A fitted model's guesses for real and hypothetical materials (not calculations)

## Ca4TiN4 in P-1, Y_Ca
ML-r²SCAN with HSE06 band edges results
remark: further charges may be stable
transition level above valence band (+1/0): 2.36 eV

## Pr2ZrS5 in Pnma, Zr_i
ML-HSE06 hybrid DFT results
remark: further charges may be stable; 4f levels left out
transition level above valence band (+1/0): 1.81 eV

## GaN in P63mc, Sc_Ga
ML-PBE0 results
remark: further charges may be stable
transition level above valence band (+1/0): 0.01 eV

## CaC2 in I4/mmm, H_i
ML-r²SCAN with HSE06 band edges results
remark: further charges may be stable
transition level above valence band (+1/0): 2.60 eV

## alpha-BaCr2O7, Sb_Cr
ML-HSE06 hybrid DFT results
remark: further charges may be stable
transition level above valence band (+1/0): 2.01 eV

## LiAl2O2N in Pmc21, Va_Al
ML-HSE06 hybrid DFT results
remark: further charges may be stable
transition level above valence band (+1/0): 1.50 eV

## KLiPuS3 in Cmcm, Br on S's site
ML-r²SCAN+rVV10 with HSE06 band edges results
remark: further charges may be stable
transition level above valence band (+1/0): 1.48 eV

## AlAs in P63mc, Ti on Al's site
ML-r²SCAN with HSE06 band edges results
remark: further charges may be stable
transition level above valence band (+1/0): 0.75 eV

## ZrSiTe4 in Cmc21, F_Te
ML-r²SCAN+rVV10 with HSE06 band edges results
remark: further charges may be stable
transition level above valence band (+1/0): 0.74 eV

## ordered BaGe0.5Si0.5As2 in I-4, Va_Si
ML-r²SCAN with HSE06 band edges results
remark: further charges may be stable
transition level above valence band (+1/0): 0.21 eV

## HgSr2O3 in R-3m, Va_O
ML-HSE06 hybrid DFT results
remark: further charges may be stable
transition level above valence band (+1/0): 1.82 eV

## La3AlVS7 in P63, Mo on V's site
ML-r²SCAN with HSE06 band edges results
remark: further charges may be stable
transition level above valence band (+1/0): 1.38 eV

## NaBa3NbO6 in R-3c, interstitial O
ML-HSE06 hybrid DFT results
remark: further charges may be stable
transition level above valence band (+1/0): 0.75 eV

## M'-GdTaO4, Ta_i
ML-r²SCAN with HSE06 band edges results
remark: further charges may be stable
transition level above valence band (+1/0): 4.37 eV

## Sr3AlP3 in P63/m, P_Al
ML-r²SCAN+rVV10 with HSE06 band edges results
remark: further charges may be stable
transition level above valence band (+1/0): 0.85 eV

## BaCuScTe2Se in Cmcm, Y_Ba
ML-DD-RSH-CAM results
remark: further charges may be stable
transition level above valence band (+1/0): 1.17 eV

## Sr4RhTaO8 in Cmmm, La_Sr
ML-DD-RSH-CAM results
remark: further charges may be stable
transition level above valence band (+1/0): 3.88 eV

## IrPS in P213, Cl_S
ML-DD-RSH-CAM results
remark: further charges may be stable
transition level above valence band (+1/0): 2.22 eV

## Li2TaO3 in Pmc21, Li_i
ML-r²SCAN with HSE06 band edges results
remark: further charges may be stable
transition level above valence band (+1/0): 1.84 eV

## ZrSiO4 in I41/a, P_Si
ML-r²SCAN with HSE06 band edges results
remark: further charges may be stable
transition level above valence band (+1/0): 5.04 eV

## ZnGeO3 in R3c, F_O
ML-r²SCAN with HSE06 band edges results
remark: further charges may be stable
transition level above valence band (+1/0): 3.67 eV

## LaInO3 in Pnma, Sn on In's site
ML-r²SCAN with HSE06 band edges results
remark: further charges may be stable
transition level above valence band (+1/0): 4.30 eV

## TiTa(PO4)3 in R3c, P_i
ML-r²SCAN with HSE06 band edges results
remark: further charges may be stable
transition level above valence band (+1/0): 4.06 eV

## ErBi2O4Cl in P4/mmm, Zr on Er's site
ML-HSE06 hybrid DFT results
remark: further charges may be stable; 4f levels left out
transition level above valence band (+1/0): 2.45 eV